Approximate values: calculated results with some random noise added.

The short answer is that the approximate hybrid DFT (HSE06) binding energy Eb (Fermi level at the conduction band minimum, positive means attraction) for a magnesium–vacancy defect pair (Mg_Al–V_Al) in theta-alumina (remark: Mg_Al–v_Al(-4) may not be converged; Mg_Al–v_Al can rearrange into a lower defect; v_Al(-3) may not be converged) is -0.7 eV.
The approximate DFT (r2SCAN) impurity segregation energy (interface minus bulk Si₀.₇₅Ge₀.₂₅) for As_Ge or As_Si at the interface between Si and the Si₀.₇₅Ge₀.₂₅(001) substrate (0.83×10¹⁴ cm⁻²) (remark: the alloy is an ordered stand-in) is 0.03 eV.
Checked the approximate DFT (r2SCAN) segregation energy at the most favorable site for Si in Ru at 400 K and got about -1.2 eV.
Method: approximate hybrid DFT (HSE06); property: binding energy Eb (neutral defects, positive means attraction); structure: a defect pair of a substitutional germanium impurity at the silicon site and a substitutional vanadium impurity at the silicon site in 4H-silicon carbide; value: about -0.12 eV.
